Rough figures, taken from calculations and perturbed at random

4H-SiC (P63mc), Sc on Si's site next to interstitial O / approximate hybrid DFT (HSE06) / binding energy of the complex for (Sc_Si-O_i) (q = -3) formed from Sc_Si (q = -1) + O_i (q = -2) (> 0 is attractive): -0.42 eV
hexagonal GaN, Al–Li complex (AlGa–LiGa) / approximate hybrid DFT (HSE06) / binding energy of the complex for EF at midgap (> 0 is attractive): 0.36 eV
Si-I, P–H complex (P_Si–H_i) / approximate hybrid DFT (HSE06) / binding energy of the complex for neutral pair from neutral constituents (> 0 is attractive): 1.5 eV
baddeleyite-type HfO2, Sc–vacancy complex (ScHf–VO) / approximate hybrid DFT (HSE06) / binding energy of the complex for (Sc_Hf-V_O) (q = +1) formed from Sc_Hf (q = -1) + V_O (q = +2) (> 0 is attractive): 0.84 eV